Surrogate-model predictions

ML-predicted r²SCAN+rVV10 run on Fm-3m Co2FeSi(110) on P4/nmm NaMgAs(101) (remark: this method failed a lab check: work of separation) finished: interface separation energy = 1.22 J/m^2
ML-predicted r²SCAN+rVV10 run on I4/mcm Cr5B3(112) on Pmn21 Cu2HgSiS4(010) (remark: this method failed a lab check: work of separation) finished: interface separation energy = 2.38 J/m^2
ML-predicted r²SCAN+rVV10 run on palladium(001) on Ta-terminated ε-TaN-structured tantalum nitride (0001) (remark: this method has passed no lab check, and failed one on pairs that react) finished: work of interfacial separation per unit area = 5.83 J/m^2
ML-predicted r²SCAN+rVV10 run on Fm-3m Pd(110) on I4/mcm Mo2B(211) finished: interface separation energy = 4.38 J/m^2